Values estimated by a neural network for materials that may not exist (not calculations)

InSn3Sb (Imm2) by ML-DFT-PBEsol => electron-phonon resistivity at 300 K 36.5 μΩ·cm
Tb7LuCu7B8Pt21 (R3m) by ML-DFT-r2SCAN => electron-phonon resistivity at 300 K 53 μΩ·cm
LiV2WS6 (P6322) by ML-DFT-r2SCAN => electron-phonon resistivity at 300 K 104 μΩ·cm
La7Ir3 (P63mc) by ML-DFT-r2SCAN => electron-phonon resistivity at 300 K 321 μΩ·cm
Ca2La2Eu4Ga2Co3 (P-42m) by ML-DFT-PBEsol => electron-phonon resistivity at 300 K 108 μΩ·cm
CaV4C4 (I41/a) by ML-DFT-r2SCAN => electron-phonon resistivity at 300 K 60 μΩ·cm
Th2AlC (P63/mmc) by ML-DFT-r2SCAN => electron-phonon resistivity at 300 K 71 μΩ·cm
Ge2ZrO2 (I4/mmm) by ML-DFT-PBEsol => electron-phonon resistivity at 300 K 19.8 μΩ·cm